Formula & Space group & Functional & Average electron effective mass [m_e] \\
\hline
Rb4Y3ScS8 (rubidium yttrium scandium sulfide) & R-3m & ML-r²SCAN+rVV10 & 0.64 \\